Surrogate-model predictions

Crystal & Space group & Case & Method & Remark & Result \\
\hline
4H-SiC & P63mc & Ag on C's site next to Sc on Si's site & ML-predicted HSE06 hybrid DFT & shallow levels aren't counted & transition level above valence band (-2/-3) 2.86 eV \\
cassiterite (SnO2) & - & vacancy–Mg defect pair (V_O–Mg_Sn) & estimated HSE06 hybrid DFT & - & binding energy (positive if they attract) (Mg_Sn(-1) + v_O(+2) → Mg_Sn–v_O(+1)) 1.69 eV \\
c-BN & - & In–Ge defect pair (In_B–Ge_B) & estimated HSE06 hybrid DFT & - & binding energy (positive if they attract) (Ge_B(-1) + In_B(0) → Ge_B–In_B(-1)) 0.4 eV \\
InP & - & N–Te defect pair (N_i–Te_P) & ML-estimated HSE06 hybrid DFT & - & binding energy (positive if they attract) (Te_P(+1) + N_i(-1) → Te_P–N_i(0)) 0.48 eV \\